According to ML-r²SCAN and r²SCAN+rVV10, BaMgS2 [Pnma] has a highest polar longitudinal optical phonon frequency of 415 cm^-1.
At the ML-r²SCAN level, Ba3Nd4O9 [R3] shows a highest polar longitudinal optical phonon frequency of 604 cm^-1.
According to ML-r²SCAN, Ba1 H1 In1 Si1 [#156] has a highest polar longitudinal optical phonon frequency of 1210 cm^-1.
According to ML-r²SCAN and r²SCAN+rVV10, Cu3 Er1 S3 [#148] has a highest polar longitudinal optical phonon frequency of 331 cm^-1.
According to ML-r²SCAN, Mg2 S2 Te1 Zn1 [#36] has a highest polar longitudinal optical phonon frequency of 387 cm^-1.
According to ML-r²SCAN and r²SCAN+rVV10, N2 Se2 Te1 [#12] has a highest polar longitudinal optical phonon frequency of 1385 cm^-1.
According to ML-r²SCAN+U+rVV10 and HSE06, MnP2O6 [C2/c] has a highest polar longitudinal optical phonon frequency of 1334 cm^-1.
According to ML-r²SCAN+rVV10 and r²SCAN, Hf2SeO3 [P-3m1] has a highest polar longitudinal optical phonon frequency of 702 cm^-1.
According to ML-r²SCAN and r²SCAN+rVV10, Ga2 Ge1 S1 [#122] has a highest polar longitudinal optical phonon frequency of 330 cm^-1.
According to ML-r²SCAN+U and HSE06, La3 O7 Re1 [#19] has a highest polar longitudinal optical phonon frequency of 740 cm^-1.
According to ML-r²SCAN+rVV10 and r²SCAN, Ba2 S2 Sn1 Te2 [#11] has a highest polar longitudinal optical phonon frequency of 366 cm^-1.
According to ML-r²SCAN and r²SCAN+rVV10, Ca2Mg3Be3SiS10 [Pnma] has a highest polar longitudinal optical phonon frequency of 676 cm^-1.
According to ML-r²SCAN, K1 Na2 O9 P3 [#2] has a highest polar longitudinal optical phonon frequency of 1312 cm^-1.
At the ML-r²SCAN and r²SCAN+rVV10 level, Ag2 Ba1 Cl2 O3 Pb8 S8 [#15] shows a highest polar longitudinal optical phonon frequency of 524 cm^-1.
According to ML-r²SCAN+U and HSE06, La2 O7 Pb1 Tl1 [#2] has a highest polar longitudinal optical phonon frequency of 627 cm^-1.
At the ML-r²SCAN+U+rVV10 and HSE06 level, FeNi5GeBrO8 [Fm-3m] shows a highest polar longitudinal optical phonon frequency of 680 cm^-1.
According to ML-r²SCAN, MgHfGe3O9 [C2/c] has a highest polar longitudinal optical phonon frequency of 938 cm^-1.
According to ML-r²SCAN+rVV10 and HSE06, Mn1 Se1 Te1 Zn1 [#160] has a highest polar longitudinal optical phonon frequency of 243 cm^-1.
At the ML-r²SCAN level, As2 Mg1 S4 [#66] shows a highest polar longitudinal optical phonon frequency of 385 cm^-1.
According to ML-r²SCAN+U and HSE06, Ca3 Cr7 O34 Sr9 Ta3 [#2] has a highest polar longitudinal optical phonon frequency of 842 cm^-1.
According to ML-r²SCAN+rVV10 and r²SCAN, Ca2La2O2Te3 [C2/m] has a highest polar longitudinal optical phonon frequency of 511 cm^-1.
According to ML-r²SCAN, F6 Fr1 Sb1 [#148] has a highest polar longitudinal optical phonon frequency of 669 cm^-1.
According to ML-r²SCAN, Ag1 Al1 Si1 Te4 [#82] has a highest polar longitudinal optical phonon frequency of 362 cm^-1.
At the ML-r²SCAN and r²SCAN+rVV10 level, Cl4 Na1 Y1 [#60] shows a highest polar longitudinal optical phonon frequency of 313 cm^-1.
At the ML-r²SCAN+rVV10 and r²SCAN level, Hf1 O6 Zr2 [#12] shows a highest polar longitudinal optical phonon frequency of 811 cm^-1.
According to ML-PBEsol+U, Rh(MoO4)2 [C2/m] has a highest polar longitudinal optical phonon frequency of 998 cm^-1.
At the ML-r²SCAN+rVV10 and r²SCAN level, Po1 Sn2 Te1 [#11] shows a highest polar longitudinal optical phonon frequency of 138 cm^-1.
At the ML-r²SCAN and r²SCAN+rVV10 level, Ac1 Na1 Pb2 S4 [#139] shows a highest polar longitudinal optical phonon frequency of 253 cm^-1.
According to ML-r²SCAN, Au2 Ba5 S8 [#139] has a highest polar longitudinal optical phonon frequency of 346 cm^-1.
According to ML-r²SCAN+rVV10 and r²SCAN, Ge2 La6 S3 Sn2 Te10 [#62] has a highest polar longitudinal optical phonon frequency of 289 cm^-1.
According to ML-r²SCAN+U and HSE06, Ca2 Mo1 O6 Y1 [#12] has a highest polar longitudinal optical phonon frequency of 774 cm^-1.
According to ML-r²SCAN+rVV10 and r²SCAN, Cs2ThI6 [Fm-3m] has a highest polar longitudinal optical phonon frequency of 165 cm^-1.